ML-r2SCAN+rVV10 with HSE06 band edges gives the V$_3$Sn(100) (Pm-3n)/potassium tetrafluoroaluminate (001) (P4/mbm) contact (remark: this method failed a lab check) an n-type barrier height of 3.12 eV.
ML-r2SCAN+U gives WGa$_2$MnO$_8$ (Cmmm, orthorhombic) (remark: without LO-TO splitting) a top zone-centre optical mode of 875 cm^-1.
ML-HSE06 with spin–orbit coupling gives aluminum arsenide/In$_{0.8125}$Ga$_{0.1875}$As$_{0.0625}$P$_{0.9375}$, coherently strained to (001)-oriented InP (remark: this method failed a lab check) a barrier height for holes going from AlAs to In$_{0.8125}$Ga$_{0.1875}$As$_{0.0625}$P$_{0.9375}$ of -0.02 eV.
ML-r²SCAN gives Zr2IrPt (P21/m) a bulk modulus B$_0$ of 180 GPa.